## BaTi4N6 (Cmcm)
ML-r²SCAN shifted to the HSE06 gap results
refractive index at 589 nm (along c): 3.76